# ML estimates for possibly hypothetical materials (not calculations)

With ML-r2SCAN, we obtain for a-Mg-B-O-N (cation ratio Mg:B = 78:22, N/(N+O) = 0.35) (remark: a learned potential made the glass) a DC dielectric constant of 10.
Calculations on amorphous Si59Co28Te13 oxide with ML-r2SCAN (remark: a learned potential made the glass) yield a DC dielectric constant of 6.3.
Calculations on amorphous Ti90Li10 oxide with ML-r2SCAN (remark: a learned potential made the glass) yield a DC dielectric constant of 31.
With ML-r2SCAN, we obtain for glassy Si-Na-Al-Mg-O (cation ratio Si:Na:Al:Mg = 32:31:21:16) (remark: a learned potential made the glass) a DC dielectric constant of 6.7.
With ML-r2SCAN, we obtain for glassy B21.8Hf19.3O34.2N24.7 (remark: a learned potential made the glass) a DC dielectric constant of 13.
Calculations on amorphous Ge37Zn28W18Ga17 oxide with ML-r2SCAN (remark: a learned potential made the glass) yield a DC dielectric constant of 10.
Calculations on amorphous Zn68Mg12Al12Y8 oxynitride with 56% N with ML-r2SCAN (remark: a learned potential made the glass) yield a DC dielectric constant of 14.
With ML-r2SCAN, we obtain for glassy Al-Hf-La-Ti-O (cation ratio Al:Hf:La:Ti = 63:16:12:9) (remark: a learned potential made the glass) a DC dielectric constant of 14.
With ML-r2SCAN, we obtain for a-La-O-N (N/(N+O) = 0.77) (remark: a learned potential made the glass) a DC dielectric constant of 28.
With ML-r2SCAN, we obtain for glassy La21.3Zr20.5O29.1N29.1 (remark: a learned potential made the glass) a DC dielectric constant of 28.
With ML-r2SCAN, we obtain for glassy Te-As-Ge (23 at.% As and 22 at.% Ge, balance Te) (remark: a learned potential made the glass) a DC dielectric constant of 22.
Calculations on glassy Si-Ca-B-Ti-O (cation ratio Si:Ca:B:Ti = 42:35:14:9) with ML-r2SCAN (remark: a learned potential made the glass) yield a DC dielectric constant of 8.
With ML-r2SCAN, we obtain for glassy B:H (44 at.% H, 1.820 g/cc) (remark: a learned potential made the glass) a DC dielectric constant of 8.
Calculations on amorphous Zr49Ti43Ba8 oxide with ML-r2SCAN (remark: a learned potential made the glass) yield a DC dielectric constant of 24.
Calculations on glassy Al-B-Si-O (cation ratio Al:B:Si = 63:32:5) with ML-r2SCAN (remark: a learned potential made the glass) yield a DC dielectric constant of 6.6.
Calculations on glassy Hf31.4Al2.5Mg2.2O54.3N9.6 with ML-r2SCAN (remark: a learned potential made the glass) yield a DC dielectric constant of 20.
With ML-r2SCAN, we obtain for amorphous Ge17In6Se77 (remark: a learned potential made the glass) a DC dielectric constant of 9.
Calculations on amorphous Hf53Ge27Sc20 oxynitride with 18% N with ML-r2SCAN (remark: a learned potential made the glass) yield a DC dielectric constant of 18.
Calculations on glassy Ta-In-Y-O (cation ratio Ta:In:Y = 52:35:13) with ML-r2SCAN (remark: a learned potential made the glass) yield a DC dielectric constant of 18.
Calculations on glassy In-Al-Zr-O (cation ratio In:Al:Zr = 67:17:16) with ML-r2SCAN (remark: a learned potential made the glass) yield a DC dielectric constant of 16.
Calculations on amorphous Bi60Ti21Pb19 oxide with ML-r2SCAN (remark: a learned potential made the glass) yield a DC dielectric constant of 25.
Calculations on glassy Se-Si-Te (37 at.% Si and 10 at.% Te, balance Se) with ML-r2SCAN (remark: a learned potential made the glass) yield a DC dielectric constant of 6.6.
Calculations on amorphous La43Ta38Sc19 oxide with ML-r2SCAN (remark: a learned potential made the glass) yield a DC dielectric constant of 22.
With ML-r2SCAN, we obtain for glassy Ta-La-Hf-O (cation ratio Ta:La:Hf = 42:31:27) (remark: a learned potential made the glass) a DC dielectric constant of 20.